Estimates, from a fitted model

Columns: ML-estimated melting point [kelvins]; ML-estimated bulk modulus [GPa]; ML-estimated average atomic volume [Å³]
Rb9LuSb4 | 1023 15.5 43
Be2Gd | 1586 72 16.0
BiZr2RbO6 | 1825 116 14.8
ScLu | 1702 52 27
Rh2Sb2Ru3W | 1724 222 15.3
Li2ZnSiS4 | 1265 51 19.3
Ta7Mg | 2333 172 18.3
Tl2GeSb2S6 | 780 22.6 26
Ga6Ho | 867 71 19.0
TiZr3 | 1722 90 22
SrBrI | 944 25.4 35
RbEu2Br3 | 1073 19.2 37
LaK3Br6 | 895 14.3 37
AlYb | 1253 52 24
Zr2Cd17 | 952 66 21
Cu5Pd8 | 1443 173 13.6
TcLiS4 (I4_1/a) | 874 26.9 21
Ni2Cs2I3F9 | 706 21.5 21
AuPd4Tm | 1729 163 16.6
rubidium tin trichloride | 546 16.8 32
CdSrGeSe4 | 1166 35.2 28
Ta5Si1.77As1.23 | 2509 215 16.2
CF3 | 165 6.6 13.2
Cs2BiCl5 | 873 12.1 34
Ru6Co2Ga20ZrYb4 | 1285 120 16.2
osmium tribromide (P6_3/mcm) | 642 19.3 27
RbBaF3 | 1299 38.0 22
AsF3 | 299 9.1 16.5
CeB3Br9Cl4 | 447 11.1 30
MgLi2SiS4 | 1281 46.7 20
GdIO | 1767 38.1 25
indium(III) chloride | 681 13.4 27